Formula	Space group	Theory	Remark	Result
orthorhombic Fe₅V₆Ti	Cmmm, #65	ML-r²SCAN	-	magnetic moment 0.29 μB per atom
Rh(111)/B-terminated aluminium diboride-structured AlB₂(101̄4) stack	-	ML-r2SCAN+rVV10	this method failed a lab check	work of adhesion (at most twice the metal's surface energy) 4.3 J/m²
triclinic Au₂SBr₃	P1̄, #2	ML-r2SCAN with spin–orbit coupling	-	valence spin splitting 0.0 meV
La2MgAg4Ga3	P-4m2	ML-r²SCAN	-	cohesive energy 3.3 eV/atom